A fitted model's guesses for materials that may not exist (not first-principles results)

When amorphous As28Ge17La10Se45 is calculated with ML-HSE06 (remark: a learned potential made the glass), the predicted band gap excluding tail states is 2.13 eV.
When In0.5Ga0.5P/AlP0.6875Sb0.3125 on Al0.625Ga0.375As(001) is calculated with ML-HSE06 + SOC (remark: this method failed a lab check), the conduction band step from In<sub>0.5</sub>Ga<sub>0.5</sub>P to AlP<sub>0.6875</sub>Sb<sub>0.3125</sub> is -0.18 eV.
We ran ML-r²SCAN on a learned potential's paths on Mo migration by the vacancy mechanism in Mo3MgRu2 (space group P4/mmm) (path: the easiest) and found that its activation barrier for hopping is 1.74 eV.
When La<sub>2</sub>SiO<sub>5</sub>(−101) with a Li(110) overlayer is calculated with ML-r²SCAN+rVV10 (remark: this method failed a lab check), the work of separation W<sub>sep</sub> is 0.97 J m⁻².
We ran ML-r2SCAN on Y<sub>2</sub>Hf<sub>3</sub>Zn<sub>7</sub>Ge<sub>4</sub>Pt<sub>14</sub> (space group P1) and found that its plasma frequency is 2.76 eV.
We ran ML-r²SCAN+rVV10 on Sr<sub>3</sub>BaRb<sub>2</sub>P<sub>2</sub>At<sub>2</sub>Cl<sub>10</sub> (space group C2) and found that its effective mass of holes is 4.7 m₀.
We ran ML-r2SCAN on K2Mg5B4N8 (space group C2/c) and found that its ε<sub>s</sub> is 8.4.
We ran ML-r2SCAN on crystalline RuVC<sub>2</sub> on top of ZrO<sub>2</sub>, with 2 interfacial O atoms per nm² (remark: a learned potential made the glass) and found that its unrelaxed interfacial separation energy per unit area is 3.09 J m⁻².
When Al<sub>2</sub>Ge<sub>2</sub>O<sub>7</sub> (space group C2/c) (temperature: 300) is calculated with ML-r2SCAN, the average lattice thermal conductivity κ<sub>L</sub> at 300 K without isotope scattering (Boltzmann transport equation, r2SCAN) is 12.1 W/m-K.
When face-centered cubic Au(100) on a NaCl-type KH(100) substrate is calculated with ML-r²SCAN+rVV10 (remark: this method failed a lab check), the work of separation W<sub>sep</sub> is 0.92 J m⁻².
We ran ML-DD-RSH-CAM on a Sb<sub>Te</sub> center in Ra<sub>3</sub>Te<sub>2</sub>O<sub>9</sub> (space group P6<sub>3</sub>/mmc) (remark: further charges may be stable) and found that its (0/+1) defect level above the top of the valence band is 1.39 eV.
When the (102) surface plane of CuAcSe<sub>2</sub> (space group P2<sub>1</sub>/c) is calculated with ML-RPBE, the adsorption energy of atomic chlorine at the GGA-RPBE level is -0.60 eV.